Machine-learning estimates, not calculations

wurtzite AlN, Lu on the Al sublattice in the first coordination shell of the Mn_i defect
functional: ML-predicted HSE06
binding energy (positive if they attract) (Fermi level at the conduction band's bottom): 0.63 eV

CuAu-I ordered InGaAs2 [P-4m2], Cl on As's site next to Ge on Ga's site, an ordered alloy
functional: ML-HSE06
binding energy (positive if they attract) (Fermi level at the conduction band's bottom): 0.42 eV

rutile SnO2 [P42/mnm], nearest-neighbor pair of a Co_i interstitial and Ti replacing a Sn atom
functional: ML-HSE06
pair binding energy (Ti_Sn(0) + Co_i(+3) → Ti_Sn–Co_i(+3)): 0.57 eV

In2O3, Mo(i)^+2, bixbyite
functional: estimated r2SCAN
migration barrier: 1.65 eV